1. LiAcNd₅Se₄N₂ (P3̄1m, No. 162): ML-r2SCAN+rVV10 plasma energy ħω_p 2.55 eV
2. strontium selenide SrSe (Fm3̄m, No. 225), Fe-for-Sr substitution: ML-HSE06 (remark: further charges may be stable) transition level ε(0/+) measured from the VBM 0.54 eV
3. AuZn intermetallic (Pm3̄m, No. 221), vacancy-mediated Au self-diffusion, path: the easiest: ML-r2SCAN on a learned potential's paths diffusion energy barrier 0.58 eV
4. cesium neodymium selenide CsNdSe₂ (R3̄m, No. 166): ML-r2SCAN+rVV10 enthalpy of formation -2.04 eV atom⁻¹
5. Rb₂FrVSe₃S (Pnma, No. 62): ML-r2SCAN+rVV10 shear elastic modulus 7.6 GPa
6. Se₀.₄₄Si₀.₂₅Te₀.₂₃As₀.₀₈ glass: ML-r2SCAN (remark: a learned potential made the glass) static dielectric constant 8.3
7. Ge₀.₃₇Te₀.₃₃Se₀.₂₂Si₀.₀₈ glass: an ML model of a learned potential mass per unit volume 4.77 g/cm³
8. scandium silicon aluminum yttrium oxynitride glass (Si/(Sc+Si+Al+Y) = 0.28, Al/(Sc+Si+Al+Y) = 0.26, Y/(Sc+Si+Al+Y) = 0.12, N/(N+O) = 0.26): ML-r2SCAN (remark: a learned potential made the glass) estimated Eg (with band tails) 3.26 eV
9. Si₁₅AsF₆₄ (P4̄3m, No. 215): ML-GW (G0W0@r2SCAN) estimated band gap Eg 5.75 eV
10. GaZr2Pd2S8 (Imm2): ML-HSE06 estimated band gap Eg 0.00 eV
11. amorphous Sn43Sr23Zn21Sb13 oxide: ML-r2SCAN+rVV10 (remark: a learned potential made the glass) E_form -1.98 eV atom⁻¹
12. iridium zinc germanide Ir₂ZnGe (Fm3̄m, No. 225): ML-r2SCAN room-temperature resistivity 14.0 μΩ·cm
13. Ge₂Te₃As₂Se (I4̄2m, No. 121): ML-HSE06 estimated band gap Eg 0.14 eV
14. SrCo(PO₄)₂ (Aem2, No. 39): ML-r2SCAN+U me* 6.4 m₀
15. Sn(VO₄)F (C2/c, No. 15), evaluated at temperature T = 300 K: ML-r2SCAN monoisotopic lattice thermal conductivity 3.8 W m-1 K-1
16. calcium actinium molybdenum oxide CaAcMo₂O₈ (I4̄, No. 82): ML-r2SCAN+U hole effective mass mp* 7.6 m₀
17. Rb4TeSe (P4/mmm): ML-r2SCAN+rVV10, quasi-harmonic to first order mean linear thermal expansion coefficient at 300 K from r2SCAN 24.2 10⁻⁶/K
18. cobalt nickel boride CoNi₃B₈ (Pm3̄m, No. 221): ML-r2SCAN average linear thermal expansion coefficient at 300 K 7.7 10⁻⁶/K
19. niobium silver telluride Nb₆AgTe (P1̄, No. 2): ML-r2SCAN plasma energy ħω_p 2.91 eV
20. ZrGa₂/InGaAs₂(001) Schottky junction: ML-r2SCAN interfacial energy γ 0.57 J/m²
21. ThMo₆Se₆S₂ (R3̄, No. 148): ML-r2SCAN+rVV10 shear elastic modulus 56 GPa
22. TaMnTiRh intermetallic (F4̄3m, No. 216), (110) surface: ML-r2SCAN work function 4.49 eV
23. Sr₂SiF₈ (C2/m, No. 12): ML-HSE06 estimated band gap Eg 9.18 eV
24. Pt₄MgRh intermetallic (F4̄3m, No. 216): ML-r2SCAN shear elastic modulus 86 GPa
25. Pm-3m BaZrO3(110) on I4mm Pb2ZrTiO6(110) [perovskite (100)]: ML-r2SCAN+rVV10 with HSE06 band edges valence band step from the substrate to the film -0.88 eV
26. LiCa(SeO4)(OH) (P21/c): ML-r2SCAN+U and HSE06 electronic dielectric constant 2.64
27. cubic KCl(100) grown on 4H SiC(112̄0): ML-r2SCAN+rVV10 (remark: this method failed a lab check) interface separation energy 0.57 J/m²
28. Ba₀.₅Ca₀.₅Hf₀.₂₅Sn₀.₇₅O₃/LaAlₓSc₁₋ₓO₃ (x = 0.5) on a (001) LaScO₃ substrate: an ML model of a dielectric-dependent hybrid with spin–orbit coupling (remark: this method failed a lab check) conduction band step from the first layer to the second layer 1.84 eV
29. bismuth scandium molybdenum oxide Bi₇ScMo₆O₃₀ (R3̄, No. 148): ML-r2SCAN+U me* 3.4 m₀
30. Dy₆Ga₃Sn₇ intermetallic (P6̄, No. 174): ML-r2SCAN (remark: 4f levels left out) estimated band gap Eg 0.00 eV
31. Tb₂Co(SO₄)₂(SeO₃)₂ (P1̄, No. 2), evaluated at temperature T = 300 K: ML-r2SCAN+U monoisotopic lattice thermal conductivity 1.47 W m-1 K-1
32. Zn(0001)/orthorhombic perovskite-structured LaGaO₃(120): ML-r2SCAN+rVV10 with HSE06 band edges Schottky barrier to the conduction band 2.02 eV